ML estimates for possibly hypothetical materials (not first-principles results)

Ge2Si (C2/m) by ML-r2SCAN, averaged at 300 K, over all directions -> avg. mh* 0.260 m_e